# Properties predicted by machine learning for possibly hypothetical materials

La(111) coating on Zr-ended SrZrO₃(010)
functional: ML-r²SCAN+rVV10 with HSE06 band edges
n-type Schottky barrier height: 0.7 eV

CaRhPdInPb (P4/nmm), (112) surface
functional: ML-DFT-r2SCAN
E_vac − EF: 3.9 eV

RuSi3 on amorphous HfSiO4
functional: ML-DFT-r2SCAN
remark: a learned potential made the glass; this method failed a lab check
Φm,eff: 4.3 eV

Al3O3N (R-3m), N vacancy
functional: ML-r²SCAN with HSE06 band edges
remark: further charges may be stable
donor level (+/0) above Ev: 5.3 eV